Estimated by a model fitted to DFT

TiB(001)/Ti3InN(100) interface | ML-r2SCAN+rVV10 | work of separation: 6.18 J/m^2